Within ML-r²SCAN with HSE06 band edges, antisite Si on the Zn sublattice (Si(Zn)) in Zn2SnSiP4 (space group I-4) (at the defect's most favorable μ limit) (remark: further charges may be stable) is found to have a defect formation energy at mid-gap of 1.11 eV.

Within ML-r²SCAN, from the Fermi surface, F2AlNb4O9 (space group P4/mmm) is found to have a mean free-carrier plasma frequency ωpl of 2.15 eV.